1. Mg2HgF6 [P42/mnm]: ML-r²SCAN+U net magnetic moment 0.000 μB per atom
2. BiBaLiCl₆ [P312]: ML-r²SCAN+rVV10 hole mass (in the ab plane) 7.7 m_e
3. Na2VF6 [P42/mnm], at 300 K: ML-r²SCAN+U median speed (heat carriers) 2.34 km/s
4. Ru₂NbSm [Imm2]: ML-DFT-r2SCAN hydrostatic bulk modulus 156 GPa
5. IrCu₂Hf₆Y₃ [I4/mmm]: ML-DFT-r2SCAN interband ε2 (5 eV) 8.33
6. CsLiAs12S13 [P4/nmm], at 300 K: ML-DFT-r2SCAN lattice thermal conductivity (c) 0.43 W/(m K)
7. LiRbGeAs₂ [I4̄]: ML-r²SCAN+rVV10 shifted to the HSE06 gap birefringence at long wavelengths 0.266
8. Hg₃OI₄ [P2₁3]: ML-DFT-r2SCAN estimated gap slope with log volume -0.02 eV